Formula  Symmetry  Functional  Conduction spin splitting [meV]
La3Y2Al3O12  Ia-3d  ML-r2SCAN + spin-orbit coupling  0.0
ThVCdAsO8  Immm  ML-r2SCAN + spin-orbit coupling  0.0
CsN2H5Cr2O6  P2_12_12_1  ML-r2SCAN + spin-orbit coupling  0.2
Rb2K3AuAs2  P63/mmc  ML-r2SCAN + spin-orbit coupling  0.0
Rb10Sn2Ge3Br10Cl15F5  I4mm  ML-r2SCAN + spin-orbit coupling  0.0
Ba2MgNAs  P-4  ML-r2SCAN + spin-orbit coupling  0.1
N18H19BrO2  P21  ML-r2SCAN + spin-orbit coupling  0.0
H27C14Br2N5O10  C2  ML-r2SCAN + spin-orbit coupling  0.1
LiCrS2  P4_332  ML-r2SCAN + spin-orbit coupling  0.1
Na2TaPN4  I-4  ML-r2SCAN + spin-orbit coupling  0.5
Sr4PBr5  C2/m  ML-r2SCAN + spin-orbit coupling  0.0
Sb2Se2Cl7  P4/n  ML-r2SCAN + spin-orbit coupling  0.0